ML-r2SCAN predicts that BiTaO4 (space group C2/c) has a bulk modulus K of 120 GPa.